Estimates from a network trained on simulations for known or invented materials.

[ML-r2SCAN with HSE06 band edges] Li3PO4 (No. 31), point defect Ba_O, in the growth environment that most promotes this defect (remark: further charges may be stable): formation energy with the Fermi level at midgap = 4.42 eV
[an ML model of a dielectric-dependent hybrid + SOC] Sr0.5Ba0.5HfO3/BaSn0.5Zr0.5O3 interface, (001) orientation, at the in-plane lattice constant of SrZr0.5Sn0.5O3 (remark: this method failed a lab check): valence-band edge of Ba0.5Sr0.5HfO3 above that of BaZr0.5Sn0.5O3 = 0.06 eV
[ML-DFT-r2SCAN] SnIn2Mg3 (001) surface (No. 123): γ_surf = 0.59 J m⁻²
[ML-r2SCAN+rVV10] V2CuO6 (No. 64): estimated band gap Eg = 1.24 eV
[ML-HSE06 + SOC] Ga0.875In0.125As/Al0.125Ga0.875As0.75P0.25 interface, (001) orientation, at the in-plane lattice constant of GaAs (remark: this method failed a lab check): conduction-band edge of Al0.125Ga0.875As0.75P0.25 above that of In0.125Ga0.875As = 0.35 eV
[ML-DFT-HSE06] Zn2CdMg2S5 (No. 8): electronic dielectric constant = 4.52
[ML-DFT-HSE06] BaSnF6 (R-3), Nb on Sn's site (remark: further charges may be stable): donor level (+1/0) above Ev = 5.61 eV
[ML-DFT-r2SCAN] NiAg2Ga8 (C2/m): estimated band gap Eg = 0.00 eV
[ML-r2SCAN+rVV10] BaCa3Pt (Pmn21): formation energy per atom = -0.47 eV per atom
[ML-DFT-r2SCAN] NiMg5Sb3 (No. 193): rigidity modulus = 20.0 GPa
[ML-DFT-r2SCAN] Zr3PdSi3 (R3m) (remark: without LO-TO splitting): highest Γ-point phonon frequency = 399 cm⁻¹
[ML-r2SCAN with HSE06 band edges] Ca3SeS2 (No. 164), point defect S_Se, in the growth environment that most promotes this defect (remark: further charges may be stable): formation energy with the Fermi level at midgap = -0.08 eV
[ML-r2SCAN+rVV10] HfZnSr2Te5 (No. 36): effective hole mass = 0.60 m₀
[ML-G0W0 with spin-orbit coupling] SnNa5As3 (No. 14): estimated band gap Eg = 1.39 eV
[ML-DFT-r2SCAN] Ta3Ni (Fm-3m): rigidity modulus = 68 GPa
[ML-DFT-PBEsol] Pt15Ir (Pm-3m): ρ(300 K) = 14.7 μΩ-cm
[ML-HSE06 + SOC] Al0.6875Ga0.3125As0.375P0.625/In0.9375Al0.0625As0.125P0.875 interface, (001) orientation, at the in-plane lattice constant of GaP (remark: this method failed a lab check): conduction-band edge of In0.9375Al0.0625As0.125P0.875 above that of Al0.6875Ga0.3125As0.375P0.625 = -0.16 eV
[ML-r2SCAN with HSE06 band edges] PdCu3Y4Br8O4 (No. 15), point defect Zn_i, in the growth environment that most promotes this defect (remark: further charges may be stable): formation energy with the Fermi level at midgap = 2.26 eV
[ML-r2SCAN+rVV10] ZnHfP2 (No. 156): rigidity modulus = 51 GPa
[ML-DFT-r2SCAN] La2Ga4O9 (Pbam): electronic part of the relative permittivity at the r²SCAN level = 3.81
[ML-HSE06 + SOC] Ga0.125Al0.875As/In0.25Al0.75As0.3125Sb0.6875 interface, (110) orientation, at the in-plane lattice constant of In0.875Al0.125P (remark: this method failed a lab check): conduction-band edge of In0.25Al0.75As0.3125Sb0.6875 above that of Al0.875Ga0.125As = -0.04 eV
[ML-HSE06 + SOC] In0.75Ga0.25As0.9375Sb0.0625/In0.4375Al0.375Ga0.1875As0.75Sb0.25 interface, (001) orientation, at the in-plane lattice constant of InP (remark: this method failed a lab check): conduction-band edge of In0.4375Al0.375Ga0.1875As0.75Sb0.25 above that of In0.75Ga0.25As0.9375Sb0.0625 = 0.59 eV
[ML-DFT-r2SCAN] TaHf2H3Se3 (No. 187): ωp = 1.64 eV
[ML-r2SCAN, over all directions] PtLiAsS2 (No. 4): average electron effective mass = 0.59 m₀